Surrogate-model predictions (not first-principles results).

Q: What does ML-r2SCAN meta-GGA give for crystalline La3Mo on amorphous HfO2 with 7 O/nm² between them (remark: a learned potential made the glass)?
A: The unrelaxed work of adhesion is 3.24 J/m^2.

Q: What does ML-r2SCAN meta-GGA give for Fe$_3$VMgP$_2$ (No. 119)?
A: The E$_f$ is -0.38 eV/atom.

Q: What does ML-r2SCAN meta-GGA give for an amorphous SiO$_2$/HfO$_2$ gate stack with 75% P–25% W oxide dipole layer (remark: a learned potential made the glass; this method failed a lab check; the HfO2 is largely crystalline)?
A: The Vth change is -0.462 V.

Q: What does ML-r2SCAN meta-GGA give for Sn$_4$ReCo (No. 123)?
A: The rigidity modulus is 50 GPa.

Task: estimate the ML-r2SCAN meta-GGA result for HfThN$_2$Te (No. 47).
Answer: estimated VBM–CBM gap 1.43 eV

Task: estimate the ML-r2SCAN meta-GGA result for the (100) surface of MgHfPd3 (Cm).
Answer: work function φ 4.13 eV

Q: What does ML-r²SCAN+U give for MnUGeO6 (P42nm)?
A: The m$_h$ is 3.9 m0.

Task: estimate the ML-r2SCAN meta-GGA result for Ga$_4$Rh$_8$Sc$_3$Li (No. 221).
Answer: E$_f$ -0.95 eV/atom

Q: What does ML-r²SCAN+rVV10 give for R3m InSe(0001) on P6322 BaIn2O4(0001) (remark: this method failed a lab check)?
A: The separation work is 0.35 J/m^2.

Task: estimate the ML-r2SCAN meta-GGA result for SiTa$_2$O$_7$ (No. 167) (at 300 kelvin).
Answer: κ$_L$ (isotopically pure) 8.1 W/m-K

Q: What does ML-r²SCAN+rVV10 give for amorphous B72Ta18Al10 oxide (remark: a learned potential made the glass)?
A: The elastic modulus (E) is 46.7 GPa.

Task: estimate the ML-r2SCAN meta-GGA result for pyrochlore Tc$_2$Sm$_2$O$_7$.
Answer: electron effective mass m* 1.86 m0

Task: estimate the ML-HSE06 hybrid DFT result for the (10$\bar{1}$2) face of TaBiBa$_4$O$_8$ (No. 150) (from the bulk band edges).
Answer: VBM depth below vacuum 3.66 eV

Task: estimate the ML-HSE06+SOC result for the ZnSe$_{1-x}$Te$_x$ (x = 0.375)–In$_{0.5625}$Ga$_{0.4375}$As$_{0.8125}$P$_{0.1875}$ heterointerface on a (001) InP substrate (remark: this method failed a lab check).
Answer: conduction band offset (In$_{0.5625}$Ga$_{0.4375}$As$_{0.8125}$P$_{0.1875}$ relative to ZnSe$_{0.625}$Te$_{0.375}$) -0.72 eV

Q: What does ML-r2SCAN meta-GGA give for YSiTaO$_6$ (No. 149) (temperature: 300)?
A: The direction-averaged phonon thermal conductivity of the isotopically pure crystal at 300 K from the Boltzmann transport equation with r2SCAN is 8.0 W/m-K.

Task: estimate the ML-r²SCAN+rVV10 result for the (0001) face of IrLi$_3$ (No. 187).
Answer: work function φ 2.53 eV

Task: estimate the ML-r2SCAN meta-GGA result for BaNiSe$_2$O$_6$ (No. 15) (at 300 kelvin).
Answer: κ$_L$ (isotopically pure) 1.29 W/m-K

Q: What does ML-r²SCAN+rVV10 give for amorphous Nb$_{0.89}$Te$_{0.11}$O$_{2.45}$ (remark: a learned potential made the glass)?
A: The gravimetric density is 4.32 g cm⁻³.

Task: estimate the ML-r²SCAN with hybrid band edges result for an amorphous Al$_{0.6}$Hf$_{0.4}$O$_{1.7}$ gate dielectric on monolayer MoSe$_2$ (remark: a learned potential made the glass; this method failed a lab check).
Answer: conduction band offset (Al$_{0.6}$Hf$_{0.4}$O$_{1.7}$ relative to MoSe$_2$) 1.93 eV

Q: What does ML-r2SCAN meta-GGA give for the (10$\bar{1}$3) face of Au$_2$Pt$_2$In$_3$Zn$_3$ (No. 191)?
A: The work function φ is 4.33 eV.

Q: What does ML-r²SCAN+rVV10 give for amorphous Hf77Nb12Ti6Al5 oxide (remark: a learned potential made the glass)?
A: The formation energy relative to the pure elements is -3.58 eV/atom.

Task: estimate the ML-r2SCAN meta-GGA result for Co2Ge2Pr (I4/mmm).
Answer: plasma energy 3.36 eV

Task: estimate the ML-r2SCAN meta-GGA result for the (010) face of aluminium oxyfluoride (No. 31).
Answer: VBM depth below vacuum 8.26 eV

Task: estimate the ML-r²SCAN+rVV10 with HSE06 band edges result for Pnma SrIn2O4(001) on P-3m1 AgScSe2(10-10).
Answer: valence band offset (SrIn$_2$O$_4$ relative to AgScSe$_2$) -2.64 eV